* amorphous Co67B16Ga17: ML-DFT-r2SCAN (remark: a learned potential made the glass) ρ 8.36 g/cm³
* a-AlGeTe (atomic ratio Al:Ge:Te = 24:28:48): ML-r2SCAN+rVV10 (remark: a learned potential made the glass) ρ 4.96 g/cm³